Neural-network predictions for possibly hypothetical materials:

Calculations on the (110) facet of monoclinic HfNbGaGe3 (hafnium niobium gallium germanide) (space group C2, No. 5) with ML-r2SCAN meta-GGA yield a specific surface energy of 1.49 J/m2.

With ML-r2SCAN meta-GGA, we obtain for orthorhombic La2Pd3Ga intermetallic (space group Fmmm, No. 69) a predicted electronic band gap of 0.00 eV.

With an ML model of a dielectric-dependent hybrid with spin–orbit coupling, we obtain for the Ba0.5Pb0.5Hf0.25Sn0.75O3–LaAlxLu1−xO3 (x = 0.5) heterointerface on a (001) PbSnO3 substrate (remark: this method failed a lab check) a conduction band discontinuity ΔE_c (positive if higher in LaAl0.5Lu0.5O3) of 2.38 eV.

Calculations on the (150) facet of orthorhombic TaVB3 (tantalum vanadium boride) (space group Cmcm, No. 63) with ML-r2SCAN meta-GGA yield an electron work function of 4.47 eV.

With ML-r2SCAN meta-GGA, we obtain for the (0001) facet of rhombohedral KBa7Bi3Se3 (potassium barium bismuth selenide) (space group R3, No. 146) a specific surface energy of 0.37 J/m2.

Calculations on amorphous B43Si33Zr24 oxynitride with 39% N with ML-r2SCAN+rVV10 (remark: a learned potential made the glass) yield a volumetric mass density of 3.20 g/cc.

Calculations on neutral Va_C in orthorhombic CoNb3C4 (cobalt niobium carbide) (space group Cmmm, No. 65) (C-rich) with ML-r2SCAN meta-GGA yield a formation enthalpy of -0.19 eV.

Calculations on orthorhombic ScMn2B6 (scandium manganese boride) (space group Immm, No. 71) with ML-r2SCAN meta-GGA yield a predicted electronic band gap of 0.00 eV.

With ML-r2SCAN+rVV10, we obtain for bismuth oxyiodide monolayer contacted by iridium(100) an unrelaxed interfacial cleavage energy of 0.97 J/m2.

With ML-r2SCAN meta-GGA, we obtain for orthorhombic GaNbSbO5 (space group Pbam, No. 55) a m_h of 4.3 m_0.

With an ML model of an optimally tuned hybrid with spin-orbit coupling, we obtain for orthorhombic Cs2CaTe2 (cesium calcium telluride) (space group Ibam, No. 72) a predicted electronic band gap of 4.06 eV.

Calculations on the (331) facet of cubic Tl2Os2O7 (thallium osmium oxide) (space group Fd-3m, No. 227) with ML-r2SCAN meta-GGA yield a specific surface energy of 1.02 J/m2.

With ML-r2SCAN meta-GGA, we obtain for tetragonal ordered Sr0.5Ca0.5TiAs (space group P4/nmm, No. 129) a formation energy of -1.01 eV/atom.

Calculations on a film of trigonal neodymium oxyselenide (0001) on orthorhombic cesium lead bromide (010) with ML-r2SCAN+rVV10 with HSE06 band edges (remark: 4f levels left out) yield a valence band discontinuity ΔE_v (positive if higher in Nd2O2Se) of 0.16 eV.

Calculations on the indium(101)–rock salt-structured zirconium carbide (110) interface with ML-r2SCAN+rVV10 (remark: this method failed a lab check) yield a work of separation (WoS) of 2.73 J/m2.

Calculations on monoclinic C12H8Br2GeN2 (space group C2/c, No. 15) with ML-r2SCAN+rVV10 yield a formation energy of -0.02 eV/atom.